Estimates for ideal, clean interfaces

Calculations on P63mc MoN(10-11) on P21/c LaTaO4(100) with ML-estimated r2SCAN+rVV10 (remark: this method failed a lab check: work of separation) yield a separation work of 2.35 J m⁻².